{"compound": "AgBiSn2S4", "space_group": "P2/m", "method": "ML-r²SCAN", "formation energy per atom [eV per atom]": -0.34}
{"compound": "Mo1 N8 Ti7(100) slab", "space_group": "Fm-3m, cubic", "method": "an ML model of the study of adsorption in HSE06 (starting from r²SCAN's structures)", "energy of adsorption of CO from the Heyd–Scuseria–Ernzerhof (HSE06) functional [eV]": -1.58}
{"compound": "Al2V9P4O24", "space_group": "P-1", "system": "(010) surface", "method": "ML-RPBE", "oxygen adsorption energy calculated with the RPBE functional [eV]": -0.69}
{"compound": "P4 Si1 Sn1 Zn2", "space_group": "I-4, tetragonal", "system": "point defect Li_Zn, growth conditions giving the lowest defect formation energy", "method": "ML-r²SCAN with HSE06 band edges", "remark": "further charges may be stable", "formation energy with the Fermi level at midgap [eV]": 0.30}
{"compound": "LaIr2/BP(001) interface", "method": "ML-r²SCAN", "γ_int [J m⁻²]": 0.70}
{"compound": "I7 Se1 Ta3", "space_group": "P63mc, hexagonal", "method": "ML-r²SCAN+rVV10", "elastic shear modulus [GPa]": 19.0}
{"compound": "a-HfO2 with a crystalline Ni3Hf overlayer, with 7 O/nm² at the interface", "method": "ML-r²SCAN", "remark": "a learned potential made the glass; this method failed a lab check", "metal gate effective work function [eV]": 4.33}
{"compound": "GeOF2", "space_group": "P21/c", "method": "ML-r²SCAN+U", "incompressibility [GPa]": 16.8}
{"compound": "Br8 C12 K1 Sc8 Ta8", "space_group": "P-3m1, trigonal", "method": "ML-r²SCAN", "predicted band-gap energy [eV]": 0.00}
{"compound": "KH3PO3F", "space_group": "P21/c", "system": "at 300 K", "method": "ML-r²SCAN", "isotope-pure lattice thermal conductivity (LTC) [W/m·K]": 0.90}
{"compound": "monoclinic Pd5B2(100) deposited on C49 ZrSi2(010)", "method": "ML-r²SCAN+rVV10", "remark": "this method failed a lab check", "W_sep [J m⁻²]": 3.66}
{"compound": "Hg0.25Zn0.75Se/GaSb on GaSb(001)", "method": "ML-HSE06 with spin–orbit coupling", "remark": "this method failed a lab check", "conduction band offset (second layer relative to the first layer) [eV]": 0.61}
{"compound": "Ge3 Sr5(001) slab", "space_group": "I4/mcm, tetragonal", "method": "ML-r²SCAN", "work function [eV]": 3.58}
{"compound": "two-layer IrNiTe4 slab", "method": "ML-r²SCAN+rVV10", "remark": "this method failed a lab check", "work of separation W_sep [J m⁻²]": 0.747}
{"compound": "Td-WTe2/1L ZrSe2 junction", "method": "ML-r²SCAN+rVV10 with HSE06 band edges", "remark": "this method failed a lab check", "n-SBH [eV]": 0.22}
{"compound": "amorphous W56Se16Te28", "method": "ML-r²SCAN+rVV10", "remark": "a learned potential made the glass", "Young's modulus [GPa]": 65}
{"compound": "As3 Co1 Fe1 Te1", "space_group": "P21, monoclinic", "system": "300 K", "method": "ML-r²SCAN", "isotope-pure lattice thermal conductivity (LTC) [W/m·K]": 13.2}
{"compound": "Pb on amorphous HfSiO4", "method": "ML-r²SCAN", "remark": "a learned potential made the glass", "ideal work of separation with unrelaxed surfaces [J m⁻²]": 0.15}
{"compound": "Ba2 Ca1 La1 Se4", "space_group": "P2/m, monoclinic", "method": "ML-r²SCAN+rVV10", "predicted band-gap energy [eV]": 0.00}
{"compound": "Cu2 Li2 Se4 U1", "space_group": "C2/m, monoclinic", "method": "ML-r²SCAN", "conduction-band effective mass [mₑ]": 6.2}
{"compound": "amorphous Hf0.95Ti0.05O0.979N0.68", "method": "ML-r²SCAN", "remark": "a learned potential made the glass", "static dielectric constant ε_0": 24.6}
{"compound": "Al10 Ba2 H2 Na2 O19", "space_group": "C2, monoclinic", "method": "ML-r²SCAN", "effective hole mass [mₑ]": 10.6}
{"compound": "tetragonal LaCuOSe(100) on top of monoclinic BiSe2(10-1)", "method": "ML-r²SCAN+rVV10 with HSE06 band edges", "valence band offset (film relative to the substrate) [eV]": 0.46}
{"compound": "Na1 Sb1 Zn1(101) slab", "space_group": "Pnma, orthorhombic", "method": "ML-r²SCAN", "ionisation energy [eV]": 3.23}